Output of a DFT surrogate for possibly hypothetical materials (not simulated directly):

With ML-r2SCAN, we obtain for Bi$_2$C$_{10}$Se$_3$O$_3$ (No. 1) a density of 4.42 g/cm³.
With ML-r2SCAN, we obtain for Zn3Cd3S4O2 (Cm) a density of 5.01 g/cm³.
With ML-r2SCAN, we obtain for Cr2TiS5 (Pnnm) a density of 3.53 g/cm³.
Calculations on HgPb$_8$Be$_7$O$_{16}$ (No. 82) with ML-r2SCANh yield a density of 8.16 g/cm³.